Estimated by a model fitted to DFT

Formula  Symmetry  System  Method  Remark  Result
wurtzite GaN  P63mc  Sc on Ga's site next to interstitial Fe  surrogate HSE06 hybrid DFT  shallow levels aren't counted  (0/+) charge transition level below the CBM 0.61 eV
monoclinic HfO2  P21/c  interstitial Li next to interstitial Li  ML-HSE06 hybrid DFT  shallow levels aren't counted  (0/2+) charge transition level above the VBM 4.99 eV
SiC  F-43m  vanadium migration by the vacancy mechanism, 3C, on Si's site, paired with a vacancy of Si, charge -1  ML-estimated r2SCAN meta-GGA  -  migration barrier 4.63 eV
ordered Hf$_{0.5}$Zr$_{0.5}$O$_2$  Pc, no. 7  Ag$_{\mathrm{Zr}}$-Mg$_{\mathrm{Zr}}$, an ordered alloy  surrogate HSE06 hybrid DFT  -  E$_b$ for E$_F$ at midgap (positive if bound) -0.65 eV
rhombohedral LaAlO$_3$  -  silicon diffusing interstitially, +4 charge state  ML-estimated r2SCAN meta-GGA  -  migration barrier 2.19 eV
alpha-Al2O3  R-3c  Ge on Al's site next to Ta on Al's site  ML-predicted HSE06 hybrid DFT  shallow levels aren't counted  (0/+) charge transition level above the VBM 5.23 eV
alpha-quartz SiO2  P3221  Ga on Si's site next to interstitial Cr  estimated HSE06 hybrid DFT  -  E$_b$ for neutral defects (positive if bound) 4.94 eV
C  Fd-3m  Be on C's site next to interstitial Fe  ML-estimated HSE06 hybrid DFT  -  E$_b$ for E$_F$ at midgap (positive if bound) 3.79 eV